These notes report only estimates from a machine-learned model of what the named methods would give, not calculations or measurements. Some random noise has been added.

The value we adopt for the estimated DFT-r2SCAN work of separation (relaxed, with the impurity staying on whichever surface gives the lower energy) of the interface between Cu(111) and Ti<sub>2</sub>N(111) (anti-rutile structure) containing H at a dose of 6.2e14 cm^-2 (remark: not checked against measurements) is about 1.6 J m⁻².
Estimated DFT-HSE06 predicts the complex binding energy (neutral defects, energy cost of separating the pair) for a pair made of a substitutional bismuth atom and chromium in an interstitial position (Bi_Ge–Crᵢ) in diamond-cubic Ge to be about 0.5 eV.
Estimated DFT-r2SCAN puts the segregation energy for Sn on a host lattice site at the plane of contact between TiN and Si(111) (remark: an idealized interface) at -0.6 eV.
If you need the relaxed adhesion energy (work per area to split the interface, minimized over which surface keeps the impurity) for In(101) on B-ended VB<sub>2</sub>(0001) (aluminium diboride structure) with 5.8e14 Cl atoms per square centimetre where the two meet (remark: not checked against measurements), estimated DFT-r2SCAN gives about 1.0 J m⁻².
For a single Mn interstitial at the Ge(110) face beneath a layer of NbSi<sub>2</sub> (remark: an idealized interface), estimated DFT-r2SCAN gives the bulk-to-interface transfer energy (dopant energy at the best interface site minus that in the semiconductor) as about -3.2 eV.
The estimated DFT-HSE06 prediction for the binding energy Eb (neutral defects, positive means attraction) of a tin dopant on a zinc site paired with a zinc vacancy defect in cubic zinc sulfide is 4.92 eV.
In estimated DFT-r2SCAN, the segregation energy per atom (most stable interface position minus a position inside the semiconductor) associated with B at an interstitial site at the interface between a-Si<sub>0.6</sub>Ca<sub>0.4</sub>O<sub>1.16</sub>N<sub>0.29</sub> and SiGe(001) (remark: an idealized interface; a learned potential made the glass) is about -1.14 eV.
Turning to a film of In(101) on NbB(010) (CrB structure) with F impurities at 9.6e14 cm⁻² at the interface (remark: not checked against measurements), the estimated DFT-r2SCAN separation energy per unit area (after relaxation, impurity kept on the side that minimizes the energy) amounts to 0.6 J m⁻².
